Surrogate-model predictions

Calculations on Pmmn Ag3Sn(001) on P63/mmc NbSe2(0001) with estimated r2SCAN+rVV10 yield a work per unit area to separate the interface into two free surfaces of 0.87 J/m².
Calculations on a Pd2Ge (11-21)/cubic GaN (110) stack with estimated r2SCAN+rVV10 (remark: this method failed a lab check: work of separation) yield a work per unit area to separate the interface into two free surfaces of 1.92 J/m².
With estimated r2SCAN+rVV10, we obtain for an Au (111)/WP2 (021) stack a work per unit area to separate the interface into two free surfaces of 1.63 J/m².
With estimated r2SCAN+rVV10, we obtain for a MoC (10-10)/BeTe (100) stack (remark: this method failed a lab check: work of separation) a work per unit area to separate the interface into two free surfaces of 1.53 J/m².
Calculations on a Zr (0001)/Bi2OS2 (001) stack with estimated r2SCAN+rVV10 (remark: this method failed a lab check: work of separation) yield a work per unit area to separate the interface into two free surfaces of 3.3 J/m².
With estimated r2SCAN+rVV10, we obtain for a TiSe2 (0001)/Ni2Ge (100) stack a work per unit area to separate the interface into two free surfaces of 1.05 J/m².
Calculations on a ThNi2 (0001)/RuIn3 (101) stack with estimated r2SCAN+rVV10 (remark: this method failed a lab check: work of separation) yield a work per unit area to separate the interface into two free surfaces of 3.12 J/m².
Calculations on the Mg (0001)/MgWO4 (−111) interface with estimated r2SCAN+rVV10 (remark: this method failed a lab check: a work of adhesion's change between two substrates) yield a reversible work per unit area to separate the interface into two free surfaces of 1.06 J/m².
With estimated r2SCAN+rVV10, we obtain for an AuBr (001)/YSF (10-10) stack a work per unit area to separate the interface into two free surfaces of 0.15 J/m².
With estimated r2SCAN+rVV10, we obtain for a MnSb (10-11)/K2MgH4 (001) stack (remark: this method failed a lab check: work of separation) a work per unit area to separate the interface into two free surfaces of 0.48 J/m².
Calculations on Fm-3m Ag(110) on Pm-3m ThTe(110) with estimated r2SCAN+rVV10 yield a work per unit area to separate the interface into two free surfaces of 1.63 J/m².
With estimated r2SCAN+rVV10, we obtain for Fm-3m Th(111) on P-3m1 PtTe2(0001) a work per unit area to separate the interface into two free surfaces of 1.77 J/m².